Machine-learning estimates, not calculations

hexagonal MgTe(10-10) on top of tetragonal Ba2HfS4(101) was studied in ML-predicted r2SCAN+rVV10, where its work per unit area to separate the interface into two free surfaces equals 0.58 J/m^2.
Within ML-predicted r2SCAN+rVV10, the corundum-type Al2O3(01−12)–Sr(001) interface (remark: this method failed a lab check: a work of adhesion's change between two substrates) is found to have a reversible work per unit area to separate the interface into two free surfaces of 0.87 J/m^2.
Within ML-predicted r2SCAN+rVV10, cubic NbRuSb(110) on top of hexagonal AlN(11-20) is found to have a work per unit area to separate the interface into two free surfaces of 2.01 J/m^2.
Within ML-predicted r2SCAN+rVV10, tetragonal Ti5Te4(100) on top of cubic Xe(111) (remark: this method failed a lab check: work of separation) is found to have a work per unit area to separate the interface into two free surfaces of 0.16 J/m^2.
orthorhombic BaMgF4(010) on top of hexagonal LaSeF(10-12) was studied in ML-predicted r2SCAN+rVV10, where its work per unit area to separate the interface into two free surfaces equals 1.1 J/m^2.
Within ML-predicted r2SCAN+rVV10, tetragonal NbAs(103) on top of tetragonal MnIr(110) is found to have a work per unit area to separate the interface into two free surfaces of 3.21 J/m^2.
Within ML-predicted r2SCAN+rVV10, orthorhombic PtSi(101) on top of tetragonal CdSiAs2(110) (remark: this method failed a lab check: work of separation) is found to have a work per unit area to separate the interface into two free surfaces of 1.68 J/m^2.
Within ML-predicted r2SCAN+rVV10, cubic Nb3Sn(111) on top of monoclinic PbTi3O7(001) (remark: this method failed a lab check: work of separation) is found to have a work per unit area to separate the interface into two free surfaces of 2.45 J/m^2.
Within ML-predicted r2SCAN+rVV10, the Sr-terminated SrSnO3(010)–CuPd(110) interface (remark: this method failed a lab check: a work of adhesion's change between two substrates) is found to have a reversible work per unit area to separate the interface into two free surfaces of 1 J/m^2.
tetragonal Zr5Te4(100) on top of defect chalcopyrite ZnAl2Se4(001) was studied in ML-predicted r2SCAN+rVV10 (remark: this method failed a lab check: work of separation), where its work per unit area to separate the interface into two free surfaces equals 0.59 J/m^2.
scheelite CaWO4(101) on top of tetragonal AgAlS2(110) was studied in ML-predicted r2SCAN+rVV10, where its work per unit area to separate the interface into two free surfaces equals 0.68 J/m^2.
Pm-3n W(110) on Pm-3m YPt3(111) was studied in ML-predicted r2SCAN+rVV10, where its work per unit area to separate the interface into two free surfaces equals 4.58 J/m^2.
Within ML-predicted r2SCAN+rVV10, hexagonal Sm(0001) on top of monoclinic SrAl4O7(100) (remark: this method failed a lab check: work of separation) is found to have a work per unit area to separate the interface into two free surfaces of 1.27 J/m^2.
Within ML-predicted r2SCAN+rVV10, Fm-3m Al(100) on P63/mmc RhTe(10-10) is found to have a work per unit area to separate the interface into two free surfaces of 1.59 J/m^2.
Within ML-predicted r2SCAN+rVV10, cubic PtSn2(111) on top of rhombohedral Ba2NF(0001) (remark: this method failed a lab check: work of separation) is found to have a work per unit area to separate the interface into two free surfaces of 0.63 J/m^2.
R-3m Y2C(0001) on P21/m TaSe3(10-1) was studied in ML-predicted r2SCAN+rVV10, where its work per unit area to separate the interface into two free surfaces equals 2.43 J/m^2.
Fm-3m Co2FeAl(110) on Fm-3m PbF2(110) was studied in ML-predicted r2SCAN+rVV10 (remark: this method failed a lab check: work of separation), where its work per unit area to separate the interface into two free surfaces equals 1.09 J/m^2.
B2 VTc(110) on top of hexagonal LiO(0001) was studied in ML-predicted r2SCAN+rVV10 (remark: this method failed a lab check: work of separation), where its work per unit area to separate the interface into two free surfaces equals 0.88 J/m^2.
fcc Rh(111) on top of kagome CoSn(20-21) was studied in ML-predicted r2SCAN+rVV10, where its work per unit area to separate the interface into two free surfaces equals 3.82 J/m^2.
C15 ScNi2(111) on top of tetragonal InGaAs2(001) [zincblende (100)] was studied in ML-predicted r2SCAN+rVV10 (remark: this method failed a lab check: work of separation), where its work per unit area to separate the interface into two free surfaces equals 2.71 J/m^2.
Within ML-predicted r2SCAN+rVV10, cubic Ir(110) on top of hexagonal PtSb(10-10) is found to have a work per unit area to separate the interface into two free surfaces of 2.97 J/m^2.
cubic CoGa(110) on top of orthorhombic Mo2C(010) was studied in ML-predicted r2SCAN+rVV10, where its work per unit area to separate the interface into two free surfaces equals 3.82 J/m^2.
Within ML-predicted r2SCAN+rVV10, rhombohedral SrCN2(01-12) on top of trigonal Si3N4(10-10) is found to have a work per unit area to separate the interface into two free surfaces of 1.9 J/m^2.
trigonal TiTe2(0001) on top of cubic GaP(111)A was studied in ML-predicted r2SCAN+rVV10 (remark: this method failed a lab check: work of separation), where its work per unit area to separate the interface into two free surfaces equals 0.5 J/m^2.